Estimates for ideal, clean interfaces

When P6$_3$/mmc TaS$_2$ (0001)/P4/nmm SrTiN$_2$ (001) is calculated with ML-estimated r²SCAN+rVV10 (remark: this method failed a lab check: work of separation), the work of separation is 1.09 J/m².
When Imm2 Cu$_2$GeTe$_3$ (101)/P4/nmm BiOF (001) is calculated with ML-estimated r²SCAN+rVV10 (remark: this method failed a lab check: work of separation), the work of separation is 0.37 J/m².
We ran ML-estimated r²SCAN+rVV10 on Im$\bar{3}$m K (110)/I4/mmm In (101) and found that its work of separation is 0.77 J/m².
We ran ML-estimated r²SCAN+rVV10 on I4$_1$/amd CaCrO$_4$ (101)/R3m GeTe (11$\bar{2}$0) and found that its work of separation is 0.35 J/m².
We ran ML-estimated r²SCAN+rVV10 on Cmcm BaCu$_4$S$_3$ (010)/R$\bar{3}$c Al$_6$Ge$_5$ (11$\bar{2}$0) and found that its work of separation is 0.82 J/m².
When C2/m Pt$_3$Si (11$\bar{1}$)/P6$_3$/mmc TaS$_2$ (0001) is calculated with ML-estimated r²SCAN+rVV10, the work of separation is 1.74 J/m².
We ran ML-estimated r²SCAN+rVV10 on PdSi (011) (MnP type) with a TiAl (101) overlayer (remark: this method has passed no lab check, and failed one on pairs that react) and found that its work of separation is 2.96 J/m².
When R$\bar{3}$m HgIn (01$\bar{1}$2)/Pm$\bar{3}$n W (110) is calculated with ML-estimated r²SCAN+rVV10, the work of separation is 2.86 J/m².
We ran ML-estimated r²SCAN+rVV10 on Fddd BaAu$_2$P$_4$ (001)/R$\bar{3}$c InF$_3$ (01$\bar{1}$2) and found that its work of separation is 0.92 J/m².
We ran ML-estimated r²SCAN+rVV10 on Pnma Cr$_3$C$_2$ (101)/P6/mmm HfB$_2$ (0001) and found that its work of separation is 5.51 J/m².
We ran ML-estimated r²SCAN+rVV10 on Fm$\bar{3}$m YH$_2$ (110)/P$\bar{3}$c1 Mg$_4$Nb$_2$O$_9$ (0001) (remark: this method failed a lab check: work of separation) and found that its work of separation is 1.45 J/m².
We ran ML-estimated r²SCAN+rVV10 on P6$_3$/mmc Re (0001)/Fd$\bar{3}$m C (110) (remark: this method failed a lab check: work of separation) and found that its work of separation is 5.19 J/m².